# Neural-network predictions for possibly hypothetical materials

ML-r²SCAN run on Tm2Ti6Cu8O19 (P-4) finished: formation energy = -2.40 eV per atom
ML-r²SCAN run on Sc5Al4 (No. 12) finished: formation energy = -0.38 eV per atom
ML-r²SCAN+rVV10 run on In2Se2Po (No. 9) finished: formation energy = -0.52 eV per atom
ML-r²SCAN run on K3SrCaY3Mn4O16 (No. 8) finished: formation energy = -2.69 eV per atom
ML-r²SCAN run on LiSi3BO8 (No. 81) finished: formation energy = -2.85 eV per atom
ML-r²SCAN+rVV10 run on RbScCl4 (No. 59) finished: formation energy = -2.47 eV per atom
ML-HSEsol run on CaLaAsF2 (No. 156) finished: formation energy = -3.08 eV per atom
ML-r²SCAN run on Mn2Hf3O5 (R-3m) finished: formation energy = -2.54 eV per atom